Machine-learning estimates, not calculations

* Pbam Y4C5(100) on top of R-3m RbLuSe2(0001): ML-predicted r2SCAN+rVV10 (remark: this method failed a lab check: work of separation) work per unit area to separate the interface into two free surfaces 0.2 J/m2
* R-3m CaCN2(01-12) on top of I-42d ZnSnP2(100): ML-predicted r2SCAN+rVV10 work per unit area to separate the interface into two free surfaces 0.3 J/m2